Crystal  Method  Remark  Ideal work of separation [J/m2]
I41/amd Mo2N(101) on Fm-3m LiBr(100)  ML-r2SCAN+rVV10  this method failed a lab check  0.9